Machine-learning estimates, not calculations

{"compound": "TaIr3(110) (Pm-3m) on a Pd2B(101) (Pnnm) substrate", "method": "ML-predicted r²SCAN+rVV10", "interface separation energy [J m⁻²]": 4.6}